Properties predicted by machine learning for known or invented materials (not calculations).

ML-r2SCAN+U gives Pb2V5O12 (P2/c) (at 300 K) a frequency below which heat is carried (50%) of 46.5 cm-1.